Surrogate-model predictions

Q: What does surrogate HSE06 give for F substituting for Si directly beside the Li_Si substitutional defect in SiGe, ordered as zinc blende (the real alloy is random)?
A: The pair binding energy (F_Si(+1) + Li_Si(-2) → F_Si–Li_Si(-1)) is 1.83 eV.

Q: What does ML-estimated HSE06 give for the In_Zn-W_Zn pair in zinc-blende ZnSe?
A: The binding energy (positive if they attract) (In_Zn(+1) + W_Zn(0) → In_Zn–W_Zn(+1)) is 0.15 eV.